Output of a DFT surrogate for materials that may not exist (not first-principles results).

We ran ML-r2SCAN, from the Fermi surface on YbIrGe (No. 62) and found that its direction-averaged plasma frequency is 2.27 eV.
When WIn2O6 (No. 5) is calculated with ML-HSE06 (remark: without LO-TO splitting), the highest optical phonon frequency at Γ is 884 cm⁻¹.
We ran ML-r2SCAN+rVV10 on paired Na-on-Cs and Cs-on-Na antisites in CsNaS (No. 62) (charge: 0) and found that its site-exchange energy for two neighboring atoms is 1.21 eV.
We ran ML-r2SCAN on Nb2Ga2Al (C2/c) and found that its E_form is -0.38 eV atom⁻¹.
We ran ML-r2SCAN+rVV10 with HSE06 band edges on CuAu(101) deposited on Mg2SiO4(100) and found that its E_c − E_F at the interface is 3.82 eV.
When Ag3I2F (Cmc21) is calculated with ML-r2SCAN, the E_form is -0.55 eV atom⁻¹.
We ran ML-r2SCAN on the Li impurity in W at T = 400 K and found that its intergranular segregation free energy is -0.85 eV.
We ran ML-r2SCAN on YbGa4 (No. 139) and found that its predicted energy band gap is 0.00 eV.
We ran ML-r2SCAN on the I impurity in Mo at T = 400 K and found that its intergranular segregation free energy is -1.78 eV.
We ran ML-DD-RSH-CAM on the point defect W_Ta in TlTaS3 (No. 62) (remark: further charges may be stable) and found that its E(1+/0) - E_VBM is 0.66 eV.
We ran ML-r2SCAN on a (112)-oriented LaNiGe surface (No. 109) and found that its DFT-r2SCAN adsorption energy of atomic oxygen is -1.79 eV.
When Ti2SiN4 (P-42m) is calculated with ML-r2SCANh, the high-frequency dielectric constant is 6.77.
We ran ML-r2SCAN+rVV10 with HSE06 band edges on Rb3AuO(110) (Pm-3m) on SiGe(110) (F-43m) and found that its valence band step from SiGe to Rb3AuO is -0.37 eV.
We ran an ML model of a dielectric-dependent hybrid+SOC on the junction between SrSnO3 and LaAlxY1−xO3 (x = 0.5), coherently strained to (001)-oriented SrTiO3 (remark: this method failed a lab check) and found that its valence band step from LaAl0.5Y0.5O3 to SrSnO3 is -0.68 eV.
When Sm3O (No. 182) is calculated with ML-r2SCAN, the resistivity ρ at 300 K is 140 μΩ-cm.
We ran ML-r2SCAN+rVV10 on the (0001) surface of Sc2Tl2S5 (P3m1) and found that its surface energy γ is 0.19 J m⁻².
When lorándite TlAsS2 is calculated with ML-r2SCAN+rVV10, the shear modulus is 9.8 GPa.
When monolayer MoSe2 on Cu(100) is calculated with ML-r2SCAN+rVV10 with HSE06 band edges (remark: this method failed a lab check), the E_c − E_F at the interface is 0.67 eV.
When Cr(110) deposited on quartz-structured GeO2(0001) is calculated with ML-r2SCAN+rVV10 with HSE06 band edges, the E_c − E_F at the interface is 0.93 eV.
When the junction between PbZrxTi1−xO3 (x = 0.5) and CaZrO3, coherently strained to (001)-oriented PbZr0.5Hf0.5O3 is calculated with an ML model of a dielectric-dependent hybrid+SOC (remark: this method failed a lab check), the valence band step from CaZrO3 to PbZr0.5Ti0.5O3 is 1.24 eV.
We ran ML-r2SCAN+U on SrTiF5 (No. 157) and found that its E_form is -3.89 eV atom⁻¹.
We ran ML-r2SCAN+rVV10 with HSE06 band edges on NiAl(110) deposited on LaInO3(001) and found that its E_c − E_F at the interface is 1.27 eV.
When YNi3 on SiGe(001) is calculated with ML-r2SCAN with HSE06 band edges (remark: this method failed a lab check), the E_c − E_F at the interface is 0.42 eV.
When Sc2Cu3Sn (P63/mmc) is calculated with ML-r2SCAN, the bulk modulus B is 108 GPa.
We ran ML-r2SCAN with HSE06 band edges on Ba on Se's site in BaTb2Se4 (Pnma) (remark: further charges may be stable; 4f levels left out) and found that its E(1+/0) - E_VBM is 2.05 eV.
When the junction between In0.4375Al0.5625As0.625P0.375 and InxAl1−xP (x = 0.5), coherently strained to (001)-oriented GaAs is calculated with ML-HSE06+SOC (remark: this method failed a lab check), the valence band step from In0.5Al0.5P to In0.4375Al0.5625As0.625P0.375 is 0.41 eV.
When a (01-12)-oriented Mg2Sc3AlO8 surface (No. 166) is calculated with ML-r2SCAN, the surface energy γ is 1.39 J m⁻².
When InOF (Pna21) is calculated with ML-r2SCAN+rVV10, the average electron effective mass is 0.273 mₑ.
We ran ML-HSE06 on K3EuB2O6 (No. 164) and found that its predicted energy band gap is 2.78 eV.
When Sc2Se3(001) (Fddd) covered by Ir(110) (Fm-3m) is calculated with ML-r2SCAN+rVV10 (remark: this method failed a lab check), the work per unit area to separate the interface into two free surfaces is 2.26 J m⁻².
When a (120)-oriented K(OH)2·H2O surface (No. 26) is calculated with ML-r2SCAN+rVV10, the surface energy γ is 0.39 J m⁻².
When a (100)-oriented KNaCa3Co8Ge8 surface (No. 107) is calculated with ML-r2SCAN+rVV10, the surface energy γ is 1.11 J m⁻².